Crystal & Symmetry & System & Method & Remark & Result \\
\hline
Cs2S(001) deposited on SrCuAs(0001) & - & - & ML-r²SCAN+rVV10 & this method failed a lab check & separation work 0.75 J m⁻² \\
BiInO3 & C2/c & - & ML-r²SCAN+rVV10 & - & average lattice thermal conductivity κ_L at 300 K without isotope scattering (Boltzmann transport equation, r2SCAN) 2.53 W/m·K \\
AlPSb (Sb content 18.75%)/In0.1875Al0.5Ga0.3125As heterojunction (substrate: GaAs(001)) & - & - & ML-HSE06 + spin-orbit coupling & this method failed a lab check & band offset VBM(AlP0.8125Sb0.1875) − VBM(In0.1875Al0.5Ga0.3125As) -0.23 eV \\
VB2(10-12)/ScPdSb(110) & - & - & ML-r²SCAN+rVV10 with HSE06 band edges & this method failed a lab check & Schottky barrier height for electrons 0.43 eV \\
rhombohedral FeNb3P6O24 & #146 & H interstitial (H_i) & ML-r²SCAN with HSE06 band edges & further charges may be stable & E(0/-) - E_VBM 4.12 eV \\
cubic ReMn3LuN2 & #221 & - & ML-PBEsol & - & ρ(300 K) 67 μΩ·cm \\
amorphous Si97Ca3 oxynitride with 52% N & - & - & ML-r²SCAN+rVV10 & a learned potential made the glass & ΔE_f -1.88 eV/atom \\
V(110)–LaAlO3(11−20) interface & - & - & ML-r²SCAN+rVV10 with HSE06 band edges & - & Schottky barrier height for electrons 1.08 eV \\
tetragonal Ti2CaPbO6 & #107 & O vacancy hopping, ion charge: -2, path: the easiest & ML-r²SCAN on a learned potential's paths & - & migration energy barrier 0.55 eV \\
rhombohedral ZnGe4Se5 & #160 & - & ML-HSE06 & - & estimated electronic band gap 1.00 eV \\
tetragonal Pt2SnCoGaNb6 & #81 & - & ML-r2SCAN & - & bare plasma frequency ω_pl 2.23 eV \\
glassy As54Ge21Te25 & - & - & ML-r²SCAN with HSE06's shift & a learned potential made the glass; this method failed a lab check & estimated E_g (Tauc) 0.64 eV \\
trigonal CaYP4Ir6 & #164 & - & ML-r2SCAN & - & heat of formation -0.88 eV/atom \\
ZnCd2F6 & P-6 & - & ML-r2SCAN & - & high-frequency dielectric constant ε_∞ (r2SCAN) 2.69 \\
triclinic Cu6Co11Fe17Ga2Be9 & #1 & - & ML-HSE06 & - & estimated electronic band gap 0.00 eV \\
glassy Al2O3-SrO-B2O3 (41.3 mol% SrO and 15.1 mol% B2O3, balance Al2O3) & - & - & ML-r²SCAN+rVV10 & a learned potential made the glass & modulus of elasticity 77 GPa \\